Estimates for ideal, clean interfaces

* hexagonal Mg(101̄1) deposited on orthorhombic LaScO₃(100): surrogate r2SCAN+rVV10 (remark: this method failed a lab check: work of separation) work of separation 1.03 J/m²
* cubic YMg(110) deposited on TaN(112̄0) [P6̄2m]: surrogate r2SCAN+rVV10 work of separation 3.31 J/m²
* tetragonal TiAl(110) deposited on tetragonal TiSb₂(110): surrogate r2SCAN+rVV10 work of separation 2.14 J/m²
* Pm-3m CoGa(110) on C2/m Ni3Sn4(100): surrogate r2SCAN+rVV10 work of separation 2.78 J/m²